amorphous SiO2/HfO2 with an oxide layer of 50% B and 50% Nb / ML-r²SCAN (remark: a learned potential made the glass; this method failed a lab check; the HfO2 is largely crystalline) / Vt shift -0.19 V
amorphous SiO₂/HfO₂ with a dipole layer of W oxide (3.6×10¹⁴ cations/cm²) / ML-r²SCAN (remark: a learned potential made the glass; this method failed a lab check; the HfO2 is largely crystalline) / Vt shift -0.22 V